Within ML-r2SCAN, tetragonal CdSn₂O₄ in I4₁/amd, #141 is found to have an electronic zero-frequency reflectivity R(0) of 0.143.
rhombohedral YFeLa₂O₆ in R3̄, #148 was studied in ML-HSE06, where its electronic zero-frequency reflectivity R(0) equals 0.127.
Within ML-HSE06, orthorhombic Lu₂SrSe₄ in Cmcm, #63 is found to have an electronic zero-frequency reflectivity R(0) of 0.180.
Within ML-HSE06, tetragonal MoSn₂InO₈ in P4/nmm, #129 is found to have an electronic zero-frequency reflectivity R(0) of 0.140.
Within ML-HSE06, hexagonal Bi₇Te₇PdF₁₁ in P6₃/mmc, #194 is found to have an electronic zero-frequency reflectivity R(0) of 0.246.
Within ML-HSE06, monoclinic SnGa₂Li₂S₆ in Cc, #9 is found to have an electronic zero-frequency reflectivity R(0) of 0.130.
orthorhombic CrNiAg₂F₇ in Imma, #74 was studied in ML-r2SCAN+U and HSE06, where its electronic zero-frequency reflectivity R(0) equals 0.0546.
Within ML-r2SCAN and r2SCAN+rVV10, Sr5P2O2 in Ima2 is found to have an electronic zero-frequency reflectivity R(0) of 0.163.
orthorhombic Sn₂Ti₅FeO₁₆ in Pmmm, #47 was studied in ML-HSE06, where its electronic zero-frequency reflectivity R(0) equals 0.178.
hexagonal TaNaO₂ in P6₃/mmc, #194 was studied in ML-r2SCAN, where its electronic zero-frequency reflectivity R(0) equals 0.202.
triclinic Tb₂SrGe₂O₈ in P1, #1 was studied in ML-r2SCAN, where its electronic zero-frequency reflectivity R(0) equals 0.093.
Within ML-r2SCAN and HSE06, CdBi2Te2S2 in R32 is found to have an electronic zero-frequency reflectivity R(0) of 0.331.
rhombohedral SnZnO₃ in R3̄, #148 was studied in ML-HSE06, where its electronic zero-frequency reflectivity R(0) equals 0.110.
Within ML-HSE06, tetragonal SrSe₃O₈ in P4₂/m, #84 is found to have an electronic zero-frequency reflectivity R(0) of 0.089.
Within ML-r2SCAN and r2SCAN+rVV10, monoclinic ThAgYTe₄ in P2₁/m, #11 is found to have an electronic zero-frequency reflectivity R(0) of 0.272.
Within ML-r2SCAN and HSE06, orthorhombic CaBa₂I₆ in Cmce, #64 is found to have an electronic zero-frequency reflectivity R(0) of 0.105.
Within ML-HSE06, rhombohedral Mg₂SrB₆S₁₂ in R3̄, #148 is found to have an electronic zero-frequency reflectivity R(0) of 0.127.
orthorhombic CaBa₃GeN₄ in Pnna, #52 was studied in ML-HSE06, where its electronic zero-frequency reflectivity R(0) equals 0.164.
triclinic BaAu₂AlTe₃Sn in P1, #1 was studied in ML-r2SCAN and r2SCAN+rVV10, where its electronic zero-frequency reflectivity R(0) equals 0.277.
Within ML-HSE06, triclinic Si₅Ag₆B₆Te₁₈Se₄ in P1̄, #2 is found to have an electronic zero-frequency reflectivity R(0) of 0.225.
Within ML-r2SCAN and r2SCAN+rVV10, cubic Sb₂Se₅ in P4̄3m, #215 is found to have an electronic zero-frequency reflectivity R(0) of 0.250.
Within ML-HSE06, triclinic FeVAs₄O₁₄ in P1, #1 is found to have an electronic zero-frequency reflectivity R(0) of 0.100.
triclinic Ti₃CaLa₄O₁₂ in P1̄, #2 was studied in ML-r2SCAN+U and HSE06, where its electronic zero-frequency reflectivity R(0) equals 0.143.
Within ML-r2SCAN and HSE06, Sr2CuO2F2 in I4/mmm is found to have an electronic zero-frequency reflectivity R(0) of 0.086.
monoclinic Ba₂GeSe₄ in P2₁/m, #11 was studied in ML-HSE06, where its electronic zero-frequency reflectivity R(0) equals 0.155.
Within ML-HSE06, tetragonal Be₆GeO₈ in P4̄2m, #111 is found to have an electronic zero-frequency reflectivity R(0) of 0.070.
Within ML-r2SCAN, rhombohedral AlLaSr₃O₆ in R3̄c, #167 is found to have an electronic zero-frequency reflectivity R(0) of 0.101.
Within ML-HSE06, tetragonal As₂MoO₆ in P4₂/mnm, #136 is found to have an electronic zero-frequency reflectivity R(0) of 0.188.
monoclinic TlBS₃ in Cc, #9 was studied in ML-HSE06, where its electronic zero-frequency reflectivity R(0) equals 0.167.
monoclinic MgGeN₂O₈ in C2/m, #12 was studied in ML-HSE06, where its electronic zero-frequency reflectivity R(0) equals 0.0591.
tetragonal CrGaAsO₆ in P4₂nm, #102 was studied in ML-HSE06, where its electronic zero-frequency reflectivity R(0) equals 0.164.
orthorhombic HgGeS in Pmn2₁, #31 was studied in ML-r2SCAN and r2SCAN+rVV10, where its electronic zero-frequency reflectivity R(0) equals 0.313.